Surrogate-model predictions for real and hypothetical materials (not first-principles results)

cubic Al1 As8 In7 (space group F-43m, #216) by ML-HSE06 -> estimated bandgap 0.68 eV